Values estimated by a neural network for possibly hypothetical materials:

ML-DFT (r2SCAN) run on Pt2CIr9 [P4/mmm, tetragonal] finished: elastic constant (C33) = 575 GPa
ML-DFT (r2SCAN) run on La6Pt4Bi [Cmcm] finished: elastic constant (C33) = 86 GPa
ML-DFT (r2SCAN) run on Ti8Cu3Ag [P4/mmm] finished: elastic constant (C33) = 157 GPa
ML-r2SCAN+rVV10 run on Hf6Fe6Co3Rh [Immm, orthorhombic] finished: elastic constant (C33) = 279 GPa
ML-DFT (r2SCAN) run on Sc3Rh2Ir [P-3m1, trigonal] finished: elastic constant (C33) = 253 GPa
ML-r2SCAN+U run on CdBiWO6 [P312] finished: elastic constant (C33) = 122 GPa
ML-DFT (r2SCAN) run on Al5Au3 [Pmmm, orthorhombic] finished: elastic constant (C33) = 160 GPa
ML-DFT (r2SCAN) run on Zr4CuNi3 [Pmm2, orthorhombic] finished: elastic constant (C33) = 196 GPa